Surrogate-model predictions

Formula, Functional, Remark, Ideal work of separation [J m-2]
orthorhombic AuSn4(110) on top of tetragonal Ti5Si4(001), ML-r2SCAN+rVV10, -, 2.5
marcasite-type NiSb2(101) on top of trigonal SrMg2Sb2(10-11), ML-r2SCAN+rVV10, this method failed a lab check: work of separation, 0.7